Surrogate-model predictions

| Crystal | Theory | Remark | Work of separation [J m-2] |
|---|---|---|---|
| Pnma Ir3Si4(100) on R-3m RbTbS2(10-14) | estimated r2SCAN+rVV10 | this method failed a lab check: work of separation | 1.1 |
| fcc Cu(110) on a tetragonal Cu2WS4(001) substrate | estimated r2SCAN+rVV10 | this method failed a lab check: work of separation | 0.9 |